InGaSeS (space group P3m1) by ML-r²SCAN and r²SCAN+rVV10 → total (electronic + ionic) dielectric constant 9
NaLaB2N2 (space group Pmn2_1), (110) face by ML-DFT-r2SCAN → surface energy γ 0.7 J/m^2
TaC in contact with AlGaAs2(110) by ML-DFT-r2SCAN → interfacial energy 1.3 J/m^2
bilayer VFeSe4 by ML-r²SCAN+rVV10 (remark: this method failed a lab check) → separation energy per unit area 0.37 J/m^2
glassy SiMgOxNy (Si:Mg = 86:14, O:N = 62:38) by ML-DFT-r2SCAN (remark: a learned potential made the glass) → formation energy E_f -2.1 eV atom⁻¹
BaPbLa2Ga2O8 (space group P2/m), (11-1) face by ML-DFT-r2SCAN → surface energy γ 0.8 J/m^2
PtAu gate electrode on a-ZrO2 by ML-DFT-r2SCAN (remark: a learned potential made the glass; this method failed a lab check) → Φ_m,eff 5.0 eV
Y3Mn2Al7 (space group R-3m) by ML-DFT-r2SCAN → predicted E_g 0.0 eV
Sr2ZnZrO5 (space group Cmc21) by ML-r²SCAN+rVV10 → m_h 2.5 m_0
amorphous Ta32Ba29W23Ti16 oxide by ML-r²SCAN with HSE06's shift (remark: a learned potential made the glass; this method failed a lab check) → predicted band gap energy by the Tauc method 4.4 eV
film of Bi(0001) on Te(10-10) by ML-r²SCAN+rVV10 (remark: this method failed a lab check) → work of separation per unit area 0.4 J/m^2
P-3m1 Ag2F(01-11) on Pm-3m LaSn3(111) by ML-r²SCAN+rVV10 (remark: this method failed a lab check) → work of separation per unit area 1.6 J/m^2
AcNiSb2 (space group I4/mmm), (110) face by ML-DFT-PBEsol → workfunction 3.8 eV
film of Cu2SnTe3(010) on La4Ti3O12(0001) by ML-r²SCAN+rVV10 (remark: this method failed a lab check) → work of separation per unit area 0.4 J/m^2
Mo2N(101) (anti-anatase type) with a RuAl(110) overlayer by ML-r²SCAN+rVV10 (remark: this method failed a lab check) → interface separation energy 3.8 J/m^2
Zr3CrN (space group P4/mbm) by ML-DFT-r2SCAN → ω_p 2.4 eV